# Neural-network predictions for known or invented materials (not simulated directly)

* Mg impurity in Ni at T = 850 K: ML-r²SCAN free energy of grain boundary segregation -0.55 eV
* Nb impurity in Al at T = 750 K: ML-r²SCAN free energy of grain boundary segregation -0.37 eV
* Cr in Ru at 500 K: ML-r²SCAN free energy of grain boundary segregation -0.18 eV
* Te impurity in Ta at T = 700 K: ML-r²SCAN free energy of grain boundary segregation -0.94 eV
* K impurity in Co at T = 600 K: ML-r²SCAN free energy of grain boundary segregation -1.88 eV
* F in Ti at 550 K: ML-r²SCAN free energy of grain boundary segregation -0.18 eV
* P impurity in Ni at T = 750 K: ML-r²SCAN free energy of grain boundary segregation -1.02 eV
* Al impurity in Mo at T = 600 K: ML-r²SCAN free energy of grain boundary segregation -0.24 eV
* Li impurity in W at T = 550 K: ML-r²SCAN free energy of grain boundary segregation -0.83 eV
* Ti impurity in Rh at T = 550 K: ML-r²SCAN free energy of grain boundary segregation -0.16 eV
* Al impurity in Ru at T = 700 K: ML-r²SCAN free energy of grain boundary segregation -0.36 eV
* Ca in Cu at 500 K: ML-r²SCAN free energy of grain boundary segregation -1.39 eV